Estimates, from a fitted model

For each compound: ML-estimated c lattice parameter [Å]; ML-estimated room-temperature thermal conductivity [W/(m K)]
P63/mmc TiNdGe3 = 5.91, 13.2
P4/nmm CaCrPbO3F = 9.68, 1.74
P4/nmm Au2SNb = 9.84, 11.4
R3c KBa9FeV7O28 = 16.70, 1.70
I4/mcm Cs0.01Nb4Cu0.19SiSb2 = 6.19, 9.0
P4/nmm Ba0.66Sr0.34SnF4 = 13.00, 0.95
P63/mmc AgCu0.3S0.7O2.06 = 9.90, 0.84
P6/mmm PrO5 = 6.17, 2.01